{"compound": "interface between Ni (001) and Ta2O5 (100) (B-type pentoxide type)", "method": "ML-r²SCAN+rVV10 with HSE06 band edges", "n-type Schottky barrier [eV]": 0.99}
{"compound": "Fe(110) on LaOCl(001) (matlockite structure)", "method": "ML-r²SCAN+rVV10 with HSE06 band edges", "n-type Schottky barrier [eV]": 1.55}
{"compound": "interface between Cr (110) and MgCO3 (10−14) (calcite type)", "method": "ML-r²SCAN+rVV10 with HSE06 band edges", "n-type Schottky barrier [eV]": 2.33}
{"compound": "interface between Mg (0001) and Sr2TiO4 (001) (K2NiF4 type)", "method": "ML-r²SCAN+rVV10 with HSE06 band edges", "n-type Schottky barrier [eV]": -0.04}
{"compound": "interface between Ir (001) and YAlO3 (100) (orthorhombic perovskite type)", "method": "ML-r²SCAN+rVV10 with HSE06 band edges", "n-type Schottky barrier [eV]": 3.81}
{"compound": "interface between Ga (010) and PbWO4 (001) (scheelite type)", "method": "ML-r²SCAN+rVV10 with HSE06 band edges", "n-type Schottky barrier [eV]": 1.18}
{"compound": "interface between Sr (111) and Sr2TiO4 (001) (K2NiF4 type)", "method": "ML-r²SCAN+rVV10 with HSE06 band edges", "n-type Schottky barrier [eV]": -0.13}
{"compound": "interface between Al (111) and Sc2O3 (110) (bixbyite type)", "method": "ML-r²SCAN+rVV10 with HSE06 band edges", "n-type Schottky barrier [eV]": 1.45}
{"compound": "interface between Os (0001) and LiF (110) (rock salt type)", "method": "ML-r²SCAN+rVV10 with HSE06 band edges", "n-type Schottky barrier [eV]": 6.29}
{"compound": "interface between Ag (001) and YAlO3 (100) (orthorhombic perovskite type)", "method": "ML-r²SCAN+rVV10 with HSE06 band edges", "n-type Schottky barrier [eV]": 3.28}
{"compound": "interface between Cu (111) and GaPO4 (01−12) (berlinite type)", "method": "ML-r²SCAN+rVV10 with HSE06 band edges", "n-type Schottky barrier [eV]": 2.51}
{"compound": "interface between Pt (111) and MgO (001) (rock salt type)", "method": "ML-r²SCAN+rVV10 with HSE06 band edges", "n-type Schottky barrier [eV]": 4.45}